crystal, space group, system, method, remark, result
Ba₃Ca₆Sb₄As₂, No. 2, Sb vacancy (V_Sb), ML-DD-RSH-CAM, further charges may be stable, (+/0) donor level above the valence band 1.71 eV
HfPtAu4, C2/m, -, ML-DFT-r2SCAN, -, shear modulus 45.8 GPa
tetragonal SnO (001) on a 4H SiC (112̄0) substrate, -, -, ML-r2SCAN+rVV10 with HSE06 band edges, -, band offset VBM(SnO) − VBM(SiC) 0.97 eV
LaNiInH2, Amm2, (100) surface, ML-DFT-r2SCAN, -, surface energy per unit area 1.02 J/m2
Cu₁₆Ca₇FeO₃₂, No. 164, -, ML-r2SCAN+U, -, bulk modulus B 144 GPa
Zn13H13NOSe, P-1, -, ML-r2SCAN+rVV10, -, hole effective mass 1.42 mₑ
"tetragonal Fe₂B (001)/rhombohedral Al₂O₃ (011̄2), fit 4", -, -, ML-r2SCAN+rVV10 with HSE06 band edges, this method failed a lab check, n-SBH 3.84 eV
"glassy TiO₂–SiO₂–Y₂O₃ (41.4 mol% TiO₂, 40.2 mol% SiO₂, 18.3 mol% Y₂O₃)", -, -, ML-r2SCAN with HSE06's shift, a learned potential made the glass; this method failed a lab check, predicted Tauc gap energy ET 4.47 eV
MnZnFe₃O₅, No. 2, -, ML-r2SCAN+U, -, shear modulus 58 GPa
Ta₄Nb₃GaB₈Ir₂, No. 160, -, ML-DFT-r2SCAN, -, ωp 3.27 eV
MoSc₄BeTa₂, No. 140, (1 1 2) face, ML-DFT-r2SCAN, -, surface energy per unit area 1.59 J/m2
BeNb2O6, Pmna, "(110) surface, from the bulk band edges", ML-DFT-HSE06, -, ionization energy 8.58 eV
Ge₂C, No. 21, "single Ge ↔ C site swap, charge: 0", ML-DFT-r2SCAN, -, formation energy of a close antisite pair 2.61 eV
ScSi/ZnO (101̄0) Schottky contact, -, -, ML-r2SCAN with HSE06 band edges, this method failed a lab check, n-SBH -0.28 eV
CuSnO₃, No. 2, Mg atom occupying a Cu lattice site (Mg_Cu), ML-DD-RSH-CAM, further charges may be stable, (0/-) acceptor level above the valence band 3.20 eV
AgSiF5, C2/c, -, ML-DFT-HSE06, -, predicted electronic band gap 5.17 eV